Cd in the Pd matrix (T = 750 K); ML-DFT-r2SCAN; free energy of grain boundary segregation -0.1 eV